# ML estimates for known or invented materials (not first-principles results)

With ML-DD-RSH-CAM, we obtain for a strontium monovacancy in monoclinic SrAg2Te2Se2O12 (P21/c) (remark: further charges may be stable) a (-1/0) charge transition level above the VBM of 1.4 eV.
With ML-r2SCAN with HSE06 band edges, we obtain for the Ge(001)–W5Si3 interface (remark: this method failed a lab check) a Schottky barrier to the conduction band of 0.6 eV.
With ML-r2SCAN with HSE06 band edges, we obtain for the 4H-SiC(000-1)–AuAl2 interface (remark: this method failed a lab check) a Schottky barrier to the conduction band of 2.2 eV.
Calculations on crystalline Al on amorphous ZrO2 with 7 O/nm² between them with ML-r2SCAN (remark: a learned potential made the glass) yield an unrelaxed work of separation of 3.6 J m-2.